The following values are all machine-learning estimates of the named functional's results, rather than calculations or measurements. Some random noise has been added.

Based on estimated r2SCAN, the minimum segregation energy (interface minus semiconductor interior, at the most favourable site) for the YTe/Si(111) heterointerface hosting a single Ni interstitial (remark: an idealized interface) is estimated at -0.8 eV.
For the pair binding energy (neutral charge states, negative if unbound) for the product of an extra Mn atom between lattice sites falling into an empty La lattice site in hexagonal La2O3, the estimated HSE06 value is 6.46 eV.
For Rh(001) on baddeleyite-type HfO2(-111) with 6.9e14 atoms/cm² of Si trapped beneath the film (remark: not checked against measurements), the interfacial work of separation (both surfaces relaxed, impurity retained by the one that binds it more strongly) at the estimated r2SCAN level of theory is 1.10 J/m².
The binding energy (energy released when two neutral defects form a neutral pair) obtained with estimated HSE06 for a pair of adjacent defects in zinc-blende AlAs comprising substitutional N on the As site and a single Al interstitial is about 0.85 eV.
Density functional theory with estimated HSE06 puts the neutral complex binding energy for a complex of substitutional Y on the Si site and one Fe atom in place of a host Si atom at nearest-neighbour separation in SiGe, ordered as zinc blende (the real alloy is random) at 0.89 eV.
Going by estimated r2SCAN, the interface segregation energy (referenced to the dopant inside the semiconductor, negative if the best interface site attracts it) for the Ga/Si(001) interface with the Al_Si substitutional defect (remark: an idealized interface) should be about -0.83 eV.
If you need the stepwise interstitial binding energy for the Be3V complex in Ge (Fd-3m) with interstitial C attached (remark: all defects neutral), estimated HSE06 gives about 3.9 eV.
Next is a substitutional Fe atom and Mg on a host lattice site side by side in Si, where estimated HSE06 puts the neutral-pair binding energy at about 1.0 eV.
We report the estimated r2SCAN best-site segregation energy (interface minus semiconductor interior) for an interface between TiAl2 (relaxed from COD 1528043) and Si(001) containing an extra Hf atom between lattice sites (remark: an idealized interface) as -2.3 eV.
For RuAl(110) on WC-ended W2C(110) (ζ-Fe2N structure) with Si at a coverage of 0.50 ML where the two meet (remark: this method has passed no lab check, and failed one on pairs that react), we find the estimated r2SCAN+rVV10 film-substrate work of separation (including relaxation, with the impurity remaining on the surface where it is more stable) to be about 3.74 J/m2.
